Learned estimates of DFT results for possibly hypothetical materials:

- amorphous Ga56La44 oxide: an ML model of a learned potential density ρ 5.19 g cm⁻³
- Y3Si5 on CdZnTe2(110): ML-DFT (r2SCAN) interface energy E_int -0.05 J/m2
- 1L-WSe2/a-BeSiO3 interface: ML-r2SCAN with hybrid band edges (remark: a learned potential made the glass; this method failed a lab check) electron barrier height 2.35 eV
- non-crystalline silicon-tellurium-selenium (41 at.% Si, 39 at.% Te and 20 at.% Se): ML-r2SCAN+rVV10 (remark: a learned potential made the glass) density ρ 3.89 g cm⁻³
- NbBiO4 in I41/amd, tetragonal: ML-HSE06, on the structure from r2SCAN high-frequency dielectric constant (HSE06) 4.88
- Cd2GeSiP4 in I-4, tetragonal, vacancy on the P sublattice: ML-r2SCAN with HSE06 band edges (remark: further charges may be stable) (0/-) defect level above the top of the valence band 0.97 eV
- amorphous Ta21Se55Ti24: ML-r2SCAN with HSE06's shift (remark: a learned potential made the glass; this method failed a lab check) predicted Tauc-plot optical bandgap 2.22 eV
- Ag(001)/C49-structured HfSi2(101) stack: ML-r2SCAN+rVV10 (remark: this method failed a lab check) W_sep 2.12 J/m2